Estimated by a model fitted to DFT

According to surrogate r²SCAN+rVV10, Zr5Al3C(10-10) (P63/mcm) on MoC(10-10) (P-6m2) has a work of separation of 4.55 J/m².

At the surrogate r²SCAN+rVV10 level, TmAu(110) (Pm-3m) on Ca2Ge(100) (Pnma) (remark: this method failed a lab check: work of separation) shows a work of separation of 1.26 J/m².

According to surrogate r²SCAN+rVV10, LaBi(100) (Fm-3m) on Ti5Se4(100) (I4/m) has a work of separation of 0.68 J/m².

According to surrogate r²SCAN+rVV10, TaIr3(110) (Pm-3m) on YSF(10-10) (P63/mmc) (remark: this method failed a lab check: work of separation) has a work of separation of 1.78 J/m².

According to surrogate r²SCAN+rVV10, a Ce(111)/antifluorite-type Na2O(110) stack (remark: this method failed a lab check: a work of adhesion's change between two substrates) has a work of separation of 1.58 J/m².

At the surrogate r²SCAN+rVV10 level, Cr2AlC(0001) (P63/mmc) on BaTiF6(10-10) (R-3m) (remark: this method failed a lab check: work of separation) shows a work of separation of 0.82 J/m².

According to surrogate r²SCAN+rVV10, TbTe(100) (Fm-3m) on Zn(0001) (P63/mmc) has a work of separation of 0.96 J/m².

At the surrogate r²SCAN+rVV10 level, ZnO2H2(001) (P212121) on HfO2(110) (Fm-3m) shows a work of separation of 1.73 J/m².